Estimates for ideal, clean interfaces

Formula  Functional  Remark  Work of separation [J/m²]
hexagonal TaB2 (0001) grown on tetragonal MgF2 (100)  ML-predicted r2SCAN+rVV10  this method failed a lab check: work of separation  0.6
cubic Si (100) grown on tetragonal K2MgH4 (001)  ML-predicted r2SCAN+rVV10  -  1.2
Fm-3m Co(100) on Pm-3m HoMg(100)  ML-predicted r2SCAN+rVV10  -  3.2
anti-PbCl2-type Cs2S (100) grown on tetragonal TmOI (001)  ML-predicted r2SCAN+rVV10  -  0.2
tetragonal CoPt (101) grown on monoclinic Pd7Se2 (100)  ML-predicted r2SCAN+rVV10  -  2.7
marcasite-type CuSe2 (010) grown on pyroxene-type BiGaO3 (001)  ML-predicted r2SCAN+rVV10  this method failed a lab check: work of separation  0.5
Pnma CoB(001) on P63/mmc Na3Sb(0001)  ML-predicted r2SCAN+rVV10  this method failed a lab check: work of separation  1.4
cementite-type Cr3C (001) grown on anti-PbCl2-type Cs2S (101)  ML-predicted r2SCAN+rVV10  this method failed a lab check: work of separation  1.1
Fm-3m Co2MnGe(110) on Fddd Sc2Se3(001)  ML-predicted r2SCAN+rVV10  this method failed a lab check: work of separation  1.5
cubic ZrB12 (110) grown on marcasite-type CuSe2 (010)  ML-predicted r2SCAN+rVV10  -  2
VB (111) (CrB structure) covered by Na (110)  ML-predicted r2SCAN+rVV10  this method has passed no lab check, and failed one on pairs that react  1.3
tetragonal CuAu (110) grown on tetragonal Ti2N (110)  ML-predicted r2SCAN+rVV10  -  3.6
cubic HfRu (110) grown on hexagonal Pd2Ge (10-10)  ML-predicted r2SCAN+rVV10  -  3.7
monoclinic HfSe3 (10-1) grown on antifluorite Na2O (111)  ML-predicted r2SCAN+rVV10  -  0.5
cubic Nb3Pt (110) grown on trigonal Ni2In3 (01-11)  ML-predicted r2SCAN+rVV10  -  3.2
BaO-terminated BaSnO3 (001) (cubic perovskite structure) covered by CuPd (110)  ML-predicted r2SCAN+rVV10  this method failed a lab check: a work of adhesion's change between two substrates  0.9